Learned estimates of DFT results for known or invented materials

ML-r²SCAN run on Sc5CoAu4 (P4/mmm) finished: stiffness matrix element C33 = 159 GPa
ML-r²SCAN+U+rVV10 run on ScInCrF6 (C2) finished: stiffness matrix element C33 = 36 GPa
ML-r²SCAN run on La3Zr2BiB4P (Ima2) finished: stiffness matrix element C33 = 133 GPa
ML-r²SCAN run on Sr2Y2Pt3 (R-3m) finished: stiffness matrix element C33 = 67 GPa
ML-r²SCAN run on IrPtAg (P4/nmm) finished: stiffness matrix element C33 = 277 GPa
ML-r²SCAN+rVV10 run on Ca2InTeAs (Imm2) finished: stiffness matrix element C33 = 76 GPa
ML-r²SCAN run on Ca2Co2GaC (Immm) finished: stiffness matrix element C33 = 124 GPa
ML-r²SCAN run on V6Ag2C (P-62m) finished: stiffness matrix element C33 = 235 GPa
ML-r²SCAN run on ordered BaPt2Sn1.5Ge0.5 (P4/nmm) finished: stiffness matrix element C33 = 120 GPa
ML-r²SCAN run on LuGeSi (Pnma) finished: stiffness matrix element C33 = 149 GPa
ML-r²SCAN+U+rVV10 run on RbCaNpBr6 (P-31c) finished: stiffness matrix element C33 = 14 GPa
ML-r²SCAN run on Sr2Zn3NiGe2Pt (Pmma) finished: stiffness matrix element C33 = 111 GPa
ML-r²SCAN+rVV10 run on CsMgTe2 (P6_3/mmc) finished: stiffness matrix element C33 = 51 GPa
ML-r²SCAN+U run on V2AsO6 (Pc) finished: stiffness matrix element C33 = 365 GPa
ML-r²SCAN run on NiPd4Zr (Cmmm) finished: stiffness matrix element C33 = 251 GPa
ML-r²SCAN run on Sr2Sc2O5 (R3m) finished: stiffness matrix element C33 = 202 GPa
ML-r²SCAN run on LaIrPdAl2 (P4/nmm) finished: stiffness matrix element C33 = 160 GPa
ML-r²SCAN run on YZn2IrAu2In3 (P321) finished: stiffness matrix element C33 = 141 GPa
ML-r²SCAN+U run on SrMg14NiO16 (Pmmm) finished: stiffness matrix element C33 = 288 GPa
ML-r²SCAN run on K8Ag3In13 (R-3m) finished: stiffness matrix element C33 = 44 GPa
ML-r²SCAN run on ZrNi3PdB (P6/mmm) finished: stiffness matrix element C33 = 366 GPa
ML-r²SCAN run on Y4ScNb5 (P4/mmm) finished: stiffness matrix element C33 = 108 GPa
ML-r²SCAN run on Li2NbO3 (Fddd) finished: stiffness matrix element C33 = 206 GPa
ML-r²SCAN+U run on Mg3Sc12Ni9Bi2O36 (P-1) finished: stiffness matrix element C33 = 270 GPa
ML-r²SCAN+U run on Nb2V2Cr2MoO13 (Cmmm) finished: stiffness matrix element C33 = 434 GPa
ML-r²SCAN+U run on Na2BaCoV2O8 (P-3) finished: stiffness matrix element C33 = 122 GPa
ML-r²SCAN run on Sr7Ca7TiSi7Pt10 (Amm2) finished: stiffness matrix element C33 = 102 GPa
ML-r²SCAN run on BaHfN2 (P63/mmc) finished: stiffness matrix element C33 = 312 GPa
ML-r²SCAN run on Zr2RhPt (Pmc2_1) finished: stiffness matrix element C33 = 230 GPa
ML-r²SCAN and PBEsol+U run on KCd2AlTe4 (Pmn2_1) finished: stiffness matrix element C33 = 41 GPa
ML-r²SCAN run on La24In7BO48 (Cm) finished: stiffness matrix element C33 = 183 GPa
ML-r²SCAN run on CoFeTi2Te2 (R3m) finished: stiffness matrix element C33 = 244 GPa